formula; method; remark; conduction band step from the first layer to the second layer [eV]
Si0.09375Ge0.90625/Si0.71875Ge0.28125 on Ge(110); ML-HSE06 + SOC; this method failed a lab check; -0.3
ZnxCd1−xSe (x = 0.875)/ZnS1−xTex (x = 0.5625) heterostructure, strained to Zn0.75Cd0.25Se (001); ML-HSE06 + SOC; this method failed a lab check; 0.5
InxGa1−xP (x = 0.5)/InAs heterostructure, strained to AlAs0.25P0.75 (001); ML-HSE06 + SOC; this method failed a lab check; -0.8
InxAl1−xAs (x = 0.5625)/InxAl1−xSb (x = 0.125) heterostructure, strained to InAs (001); ML-HSE06 + SOC; this method failed a lab check; 0.8
InxAl1−xP (x = 0.1875)/Al0.0625Ga0.9375As0.875P0.125 heterostructure, strained to GaAs (001); ML-HSE06 + SOC; this method failed a lab check; 0.2
GaAs1−xPx (x = 0.125)/ZnSe heterostructure, strained to ZnSe (001); ML-HSE06 + SOC; this method failed a lab check; 0.0
Si1−xGex (x = 0.1875)/Si1−xGex (x = 0.90625) heterostructure, strained to GaAs (110); ML-HSE06 + SOC; this method failed a lab check; 0.3
GaP/AlAs0.3125P0.625Sb0.0625 heterostructure, strained to In0.0625Al0.9375P (001); ML-HSE06 + SOC; this method failed a lab check; -0.5
Ge/Si0.875Ge0.09375Sn0.03125 heterostructure, strained to Ge (001); ML-HSE06 + SOC; this method failed a lab check; -0.6
MgxZn1−xO (x = 0.25)/MgO heterostructure, strained to Mg0.375Zn0.625O (0001); ML-HSE06 + SOC; this method failed a lab check; 1.1
Al0.125Ga0.875As0.6875P0.3125/ZnSe heterostructure, strained to Zn0.6875Cd0.3125Se (001); ML-HSE06 + SOC; this method failed a lab check; 0.0
GaAs1−xSbx (x = 0.9375)/AlAs1−xSbx (x = 0.3125) heterostructure, strained to InP (001); ML-HSE06 + SOC; this method failed a lab check; -0.1
GaAs1−xSbx (x = 0.8125)/InxAl1−xAs (x = 0.6875) heterostructure, strained to Si (001); ML-HSE06 + SOC; this method failed a lab check; -0.3
HgxCd1−xS (x = 0.4375)/Al0.5Ga0.5As0.5625Sb0.4375 heterostructure, strained to Zn0.375Cd0.625Se (001); ML-HSE06 + SOC; this method failed a lab check; 1.3
InAs1−xPx (x = 0.25)/Zn0.0625Mg0.9375S0.5Se0.5 heterostructure, strained to GaAs (110); ML-HSE06 + SOC; this method failed a lab check; 0.9
GaAs1−xSbx (x = 0.625)/HgxMg1−xS (x = 0.625) heterostructure, strained to InP (001); ML-HSE06 + SOC; this method failed a lab check; -0.7